Estimates, from a fitted model

Columns: ML-estimated band gap energy [eV]; ML-estimated highest phonon frequency [cm⁻¹]
Ag2B6Mg2O15Te = 3.35 1400
Cu0.32Cr0.5Bi1.5Se3 = 0.47 230
Ba4O5PdSe2Ti = 1.08 620
monoclinic Sr0.9Eu1.1GeSe4 (space group P2_1) = 2.01 270
La0.08Ce0.92ErS3 = 1.38 320
KP2 = 1.85 560
In0.5Al1.5HgS4 = 2.80 470
Ca2Sb2Zn = 0.71 230